| Crystal | Space group | Method | Remark | Result |
|---|---|---|---|---|
| ordered InBr$_{0.5}$I$_{0.5}$ | Pmc2$_1$ | ML-r²SCAN+rVV10 | - | formation energy -0.58 eV per atom |
| V3Pd on amorphous Al2O3 | - | ML-r²SCAN | a learned potential made the glass | unrelaxed work of separation 2.11 J/m² |
| Be$_7$ZnCl$_{14}$F$_2$ | P3m1 | ML-r²SCAN+rVV10 | - | shear modulus 10.1 GPa |
| Sr2SmNbO6 | P21/c | ML-r²SCAN | - | bulk modulus 143 GPa |